Surrogate-model predictions for materials that may not exist (not calculations)

Sn4Tl3ZrRbS9 in #194 was studied in ML-r2SCAN meta-GGA, where its bulk modulus B_0 equals 33.5 GPa.
Within ML-r2SCAN meta-GGA, AlNi2Ti2 in #127 is found to have a bulk modulus B_0 of 161 GPa.